YRhSb (space group F-43m) by ML-r²SCAN, quasi-harmonic to first order -> α_V/3 at 300 K (r2SCAN) 11 ppm/K
BaMo2C16 (space group P-3m1) by ML-r²SCAN, quasi-harmonic to first order -> α_V/3 at 300 K (r2SCAN) 5 ppm/K
lithium aluminum disulfide (space group P6_3/mmc) by ML-r²SCAN, quasi-harmonic to first order -> α_V/3 at 300 K (r2SCAN) 20 ppm/K
Be3BiB3O9 (space group P-1) by ML-r²SCAN -> mean linear CTE at 300 K 5 ppm/K